Estimates, from a fitted model

compound | ML-estimated static dielectric constant
LiGaC₀.₂₂Ge₀.₇₈, 20.7
SrCa₂WO₆, 18.8
CeSnSbO6, 14.1
Mo₂Zn₂O₇ (#15), 9.5
Cs₂Cd₃S₄O₁₆, 7.2
LaVSe₄, 15.5
Rb₃In₂Br₉, 8.3
Ba₁.₈₄Sr₀.₁₆YbNbCe₀.₀₁₈O₆.₀₄, 34.8